Surrogate-model predictions

ML-predicted HSE06 predicts that interstitial H next to interstitial Na in ferroelectric orthorhombic HfO2 has a binding energy of the pair in charge state 0 of 0.42 eV.